None of the values below was calculated or measured; each is a machine-learned estimate of what the named method would yield. Some random noise has been added.

For the first-neighbour pair formed by a single F atom replacing O and one Sb atom in place of a host O atom in La2O3, the estimated HSE06 pair dissociation energy (energy needed to split the neutral pair into isolated neutral defects) is about 3.1 eV.
Within the estimated HSE06 approximation, the neutral binding energy (referenced to the two isolated neutral defects, positive if pairing is favoured) for substitutional P on the O site directly beside the N_O substitutional defect in In2O3 takes the value about 1.26 eV.
With exchange and correlation described by estimated r2SCAN, the segregation energy (energy change on moving the dopant from inside the semiconductor to its most stable interface site) for P substituting for Si placed at the TaPt2-on-Si(001) interface (remark: an idealized interface) is about -0.73 eV.
The energy of segregation (dopant at the optimal interface site minus dopant in the semiconductor) for substitutional In located at the Ge(001)/ZrGe2 (C49) boundary (remark: an idealized interface), according to estimated r2SCAN, is -1.12 eV.
For the association energy (energy released on pairing, with all species neutral) for W occupying one Si site in the first coordination shell of one Al atom in an interstitial position in SiGe, the estimated HSE06 value is about 3.6 eV.
In estimated r2SCAN+rVV10, the relaxed separation work (lower of the values for leaving the impurity on the film or on the substrate) associated with the Re(0001)/MnP-type PdSi(011) stack with F at 0.58 monolayer coverage between the layers (remark: this method has passed no lab check, and failed one on pairs that react) is 0.96 J/m2.
For the interface between CuAu(101) and WO2(100) (tugarinovite structure) containing 1.2e15 Cl atoms per square centimetre (remark: not checked against measurements), the relaxed film-substrate work of separation at the estimated r2SCAN level of theory is about 1.6 J/m2.
Here the relaxed interfacial work of separation for an overlayer of Pt(001) on rock salt-type MgO(110) with O impurities at 6.0e14 cm⁻² at the buried interface (remark: this method failed a lab check: a work of adhesion's change between two substrates) is given by estimated r2SCAN+rVV10 as 1.9 J/m².
Method: estimated HSE06; property: pair binding energy (neutral charge states, negative if unbound); structure: Cr at a site normally held by In as a nearest neighbour of Na substituting for In in InGaAs2 (P-4m2); value: about 0.7 eV.
If estimated r2SCAN is used for one vanadium atom in an interstitial position placed at the La-on-Si(110) interface (remark: an idealized interface), the resulting segregation energy (final minus initial energy as the dopant leaves the semiconductor interior for the best interface site) is -1.93 eV.
Here the relaxed film-substrate work of separation for the Cu(111)/rock salt-type TiN(110) boundary decorated with 7.9 S atoms per square nanometre (remark: this method has passed no lab check, and failed one on pairs that react) is given by estimated r2SCAN+rVV10 as about 1.9 J/m2.
Property: pair binding strength (energy by which the neutral pair lies below its separate neutral constituents); system: a single Sr atom replacing Si and the Re-on-Si substitution on neighbouring sites in silicon; estimated HSE06 value: about 1.91 eV.
Within the estimated r2SCAN approximation, the interfacial work of separation (both surfaces relaxed, impurity retained by the one that binds it more strongly) for a layer of Fe(110) on a substrate of rutile-type ZnF2(110) with 6.1 atoms of O per square nanometre sandwiched between them (remark: not checked against measurements) takes the value about 0.8 J/m2.
[estimated HSE06] The pair binding strength (energy by which the neutral pair lies below its separate neutral constituents) for Re occupying one Zr site directly beside an interstitial B atom in Hf0.5Zr0.5O2 in hafnia's polar orthorhombic form, with Hf and Zr in alternate (001) planes is 4.9 eV.
Estimated r2SCAN+rVV10 | a layer of V(110) on a substrate of YOF(0001) (rhombohedral oxyfluoride structure) with 4.0e14 O atoms per square centimetre sandwiched between them (remark: this method failed a lab check: a work of adhesion's change between two substrates) | separation energy per unit area (after relaxation, impurity kept on the side that minimizes the energy) | about 0.7 J/m²
